Please note that all values here are machine-learned estimates of the indicated method's results, not actual calculations or measurements. Some random noise has been added.

With exchange and correlation described by ML-predicted r2SCAN, the segregation energy per atom (most stable interface position minus a position inside the semiconductor) for an extra Cr atom between lattice sites at the interface that Ge(001) forms with amorphous Zr0.8Sc0.2O1.9 (remark: an idealized interface; a learned potential made the glass) is about -1.7 eV.
With exchange and correlation described by ML-predicted r2SCAN, the interfacial dopant segregation energy for substitutional In at the V (bcc)/Si(110) interface (remark: an idealized interface) is about -1.4 eV.
System: Co at an interstitial site at the boundary between Si(001) and a film of AuCu (remark: an idealized interface); functional: ML-predicted r2SCAN; segregation energy (dopant energy at the best interface site minus that inside the semiconductor): about -1.0 eV.
Note that the ML-predicted r2SCAN segregation energy (dopant energy at the best interface site minus that inside the semiconductor) for substitutional Be on the Si site at the buried interface of Au2Ga-covered Si(001) (remark: an idealized interface) is -1.3 eV.
This section concerns the Ni_i defect placed at the NbGe2-on-Si(111) interface (remark: an idealized interface), whose interfacial segregation energy (energy at the preferred interface site, taking the semiconductor interior as zero) in ML-predicted r2SCAN is about -1.7 eV.
The ML-predicted r2SCAN number for the bulk-to-interface transfer energy (dopant energy at the best interface site minus that in the semiconductor) of C on a host lattice site at the Si(110) face beneath a layer of Sr (remark: an idealized interface) is -1.0 eV.
For N on a host lattice site placed at the HfN (rock salt)-on-Si(111) interface (remark: an idealized interface), we find the ML-predicted r2SCAN segregation energy per atom (most stable interface position minus a position inside the semiconductor) to be about -1.6 eV.
Note that the ML-predicted r2SCAN segregation energy (negative when the best interface site is more stable than a site inside the semiconductor) for the amorphous PrYO3/Ge(001) interface with the N-on-Ge substitution (remark: an idealized interface; a learned potential made the glass) is about -2.1 eV.
The table lists the ML-predicted r2SCAN energy of segregation (dopant at the optimal interface site minus dopant in the semiconductor) for the TiB2/Si(111) heterointerface hosting one C atom in place of a host Si atom (remark: an idealized interface) as -0.5 eV.
In ML-predicted r2SCAN, the interface segregation energy (referenced to the dopant inside the semiconductor, negative if the best interface site attracts it) associated with a single Zr interstitial at the interface of PdIn (CsCl type) on Ge(001) (remark: an idealized interface) is -2.4 eV.
In ML-predicted r2SCAN, the segregation energy per atom (most stable interface position minus a position inside the semiconductor) associated with interstitial Sc at the boundary between Si(001) and a film of amorphous AlO1.29N0.14 (remark: an idealized interface; a learned potential made the glass) is about -2.1 eV.
Going by ML-predicted r2SCAN, the interfacial segregation energy (energy at the preferred interface site, taking the semiconductor interior as zero) for interstitial Ti placed at the Ru-on-Si(110) interface (remark: an idealized interface) should be about -2.62 eV.
Applied to interstitial F placed at the Zr5Si3 (Mn5Si3 type)-on-Si(111) interface (remark: an idealized interface), ML-predicted r2SCAN gives the bulk-to-interface transfer energy (dopant energy at the best interface site minus that in the semiconductor) as -2.7 eV.
For Al at a site normally held by Si in the interfacial region of amorphous La0.8Si0.2O1.6/Si(001) (remark: an idealized interface; a learned potential made the glass), the interfacial segregation energy expected from ML-predicted r2SCAN is -1.3 eV.
